{"compound": "orthorhombic CdGa3AsSe7", "space_group": "No. 41", "method": "ML-DD-r²SCANH with spin-orbit coupling", "predicted band gap [eV]": 2.48}
{"compound": "chalcopyrite ZnSiSb2", "method": "ML-DFT-PBEsol", "bulk modulus [GPa]": 56}
{"compound": "KBH4", "space_group": "P42/nmc", "system": "Sr on K's site", "method": "ML-DFT-HSE06", "remark": "further charges may be stable", "transition level above valence band (+1/0) [eV]": 6.56}
{"compound": "hexagonal Pr3NbO4Br6", "space_group": "No. 176", "method": "ML-DFT-r2SCAN", "remark": "4f levels left out", "predicted band gap [eV]": 2.75}
{"compound": "trigonal Cu2RuO4", "space_group": "No. 156", "method": "ML-DFT-r2SCAN", "shear modulus [GPa]": 48.2}
{"compound": "Li4As2O8·4H2O", "space_group": "P21/c", "system": "(001) surface", "method": "ML-r²SCAN+rVV10", "surface energy [J/m2]": 0.46}
{"compound": "monoclinic K2SrCaF6", "space_group": "No. 14", "method": "ML-DFT-r2SCAN", "remark": "without LO-TO splitting", "top optical phonon [cm-1]": 443}
{"compound": "ZrPt3–InGaAs2(110) interface", "method": "ML-DFT-r2SCAN", "interface energy [J/m²]": 0.89}
{"compound": "Pd2As–β-Ga2O3(100) interface", "method": "ML-r²SCAN with HSE06 band edges", "remark": "this method failed a lab check", "electron barrier [eV]": 0.90}
{"compound": "film of crystalline NbTaN2 on a-ZrO2", "method": "ML-DFT-r2SCAN", "remark": "a learned potential made the glass", "unrelaxed work of separation [J/m²]": 2.14}
{"compound": "rhombohedral AcPd2Al", "space_group": "No. 148", "method": "ML-DFT-r2SCAN", "bulk modulus [GPa]": 84}
{"compound": "tetragonal BaRhGe5", "space_group": "No. 123", "method": "ML-DFT-r2SCAN", "predicted band gap [eV]": 0.00}